Machine-learning estimates for possibly hypothetical materials:

tetragonal AuPd2Y (#123) by ML-r²SCAN -> largest principal value of ωp 3.43 eV
hexagonal Bi4Ni3Pt (#191) by ML-r²SCAN -> largest principal value of ωp 5.81 eV
hexagonal AgCa4Co4Ir2Zr (#186) by ML-r²SCAN -> largest principal value of ωp 2.45 eV
CaSrCu6 (C2/m) by ML-r²SCAN -> largest principal value of ωp 5.83 eV
YSnGe2 (P4/mmm) by ML-r²SCAN -> largest principal value of ωp 7.87 eV
AgSrSn3 (Cmcm) by ML-r²SCAN -> largest principal value of ωp 6.03 eV
monoclinic Co4Fe20N21P3 (#5) by ML-r2SCAN+rVV10 -> largest principal value of ωp 1.26 eV
La8Co3Pt2 (Pc) by ML-r²SCAN -> largest principal value of ωp 1.81 eV
rhombohedral Ca3Pt7Ti2 (#166) by ML-r²SCAN -> largest principal value of ωp 3.54 eV
Hf2Zr7TiGa2N4 (Pm) by ML-r²SCAN -> largest principal value of ωp 3.69 eV
tetragonal MgPd2Sc (#123) by ML-r²SCAN -> largest principal value of ωp 6.60 eV
tetragonal Ni3Sb8Th4 (#121) by ML-r2SCAN+rVV10 -> largest principal value of ωp 4.14 eV
Sm3NiSn2 (Pnma) by ML-r²SCAN -> largest principal value of ωp 1.92 eV
tetragonal Cr4N5Zr (#87) by ML-r²SCAN -> largest principal value of ωp 3.44 eV
orthorhombic AgHf4S2 (#63) by ML-r²SCAN -> largest principal value of ωp 3.64 eV
rhombohedral Mg2Ni16Sc3Y3 (#160) by ML-r²SCAN -> largest principal value of ωp 2.84 eV
Ta2Co3Sn2 (R-3m) by ML-r²SCAN -> largest principal value of ωp 2.25 eV
Pd5PtZn2 (I4/mmm) by ML-r²SCAN -> largest principal value of ωp 5.47 eV
orthorhombic CuIr6Ti5 (#71) by ML-r²SCAN -> largest principal value of ωp 5.28 eV
tetragonal Cu2F8FeSr (#82) by ML-r2SCAN+U -> largest principal value of ωp 0.60 eV
tetragonal TeTi3 (#82) by ML-r²SCAN -> largest principal value of ωp 1.41 eV
Mn2Pd7Au3 (Fmmm) by ML-r²SCAN -> largest principal value of ωp 4.98 eV
tetragonal AgAu2GaSr (#119) by ML-r²SCAN -> largest principal value of ωp 5.84 eV
tetragonal Ag3RhSn4Sr2 (#115) by ML-r²SCAN -> largest principal value of ωp 5.61 eV
trigonal MgRh2Sn (#164) by ML-r²SCAN -> largest principal value of ωp 5.02 eV
tetragonal Se5SnY4 (#87) by ML-r²SCAN -> largest principal value of ωp 4.74 eV
tetragonal Ca5Cu2Si (#140) by ML-r²SCAN -> largest principal value of ωp 2.37 eV
tetragonal Cu5La4Sb8 (#99) by ML-r²SCAN -> largest principal value of ωp 4.88 eV
tetragonal Co12In3SnW8 (#85) by ML-r²SCAN -> largest principal value of ωp 2.84 eV
YZr2Ga2Cu2Si4 (Immm) by ML-r²SCAN -> largest principal value of ωp 4.07 eV
VCo4Cu3 (I4/mmm) by ML-r²SCAN -> largest principal value of ωp 3.97 eV
tetragonal Ba14In3Si4Sn4Zn3 (#123) by ML-r²SCAN -> largest principal value of ωp 1.76 eV